Surrogate-model predictions

compound & method & work of separation (WoS) [J/m2] \\
\hline
L12 Ni3Si(100) on a cubic ScS(100) substrate & estimated r2SCAN+rVV10 & 2.7 \\
cubic LaPb3(100) on a β-W(110) substrate & estimated r2SCAN+rVV10 & 2.74 \\